Properties predicted by machine learning for known or invented materials (not simulated directly).

According to ML-r2SCAN meta-GGA, amorphous Si–Al–La–O (25.2 at.% Si, 5.9 at.% Al, 3.8 at.% La and 65 at.% O) (remark: a learned potential made the glass) has a dielectric constant κ (static) of 6.1. At the ML-r2SCAN meta-GGA level, amorphous Nb36S32Se32 (remark: a learned potential made the glass) shows a dielectric constant κ (static) of 17.